VPd in Pmma, (001) surface / ML-r2SCAN meta-GGA / work function: 4.62 eV
YCu4Ga8 in I4/mmm, (110) surface / ML-r2SCAN meta-GGA / work function: 4.22 eV
CrNb3 (203) surface in P4/nmm / ML-r2SCAN meta-GGA / work function: 3.95 eV
Mn3N4 in Pnma, (100) surface / ML-r2SCAN meta-GGA / work function: 5.09 eV